ML-DFT (r2SCAN) gives Y$_7$V$_8$SbO$_{32}$ (space group I$\bar{4}$) a r2SCAN-BTE orientationally averaged lattice thermal conductivity at 300 K in the isotopically pure limit of 2.7 W m⁻¹ K⁻¹. ML-DFT (r2SCAN) predicts that Zn$_5$In$_2$S$_8$ (space group C2) has a r2SCAN-BTE orientationally averaged lattice thermal conductivity at 300 K in the isotopically pure limit of 10 W m⁻¹ K⁻¹. ML-DFT (r2SCAN) gives AgZnGaS$_3$ (space group Cm) a r2SCAN-BTE orientationally averaged lattice thermal conductivity at 300 K in the isotopically pure limit of 3.1 W m⁻¹ K⁻¹. ML-DFT (r2SCAN) gives In$_3$TaS$_4$ (space group I$\bar{4}$3m) (temperature: 300) a r2SCAN-BTE orientationally averaged lattice thermal conductivity at 300 K in the isotopically pure limit of 0.4 W m⁻¹ K⁻¹. ML-DFT (r2SCAN) predicts that Yb(SO$_3$)Br (space group Pnma) (at 300 kelvin) has a lattice contribution to thermal conductivity in the isotopically pure limit of 1.2 W m⁻¹ K⁻¹. ML-r²SCAN+U gives FeSn$_2$SbO$_8$ (space group Cmmm) (at 300 kelvin) a lattice contribution to thermal conductivity in the isotopically pure limit of 30 W m⁻¹ K⁻¹. ML-DFT (r2SCAN) predicts that ZnAgMg$_{30}$O$_{32}$ (space group P4/mmm) (at 300 kelvin) has a lattice contribution to thermal conductivity in the isotopically pure limit of 21 W m⁻¹ K⁻¹. ML-DFT (r2SCAN) predicts that NdBO3 (space group Pnma) (at 300 K) has a lattice contribution to thermal conductivity in the isotopically pure limit of 5 W m⁻¹ K⁻¹.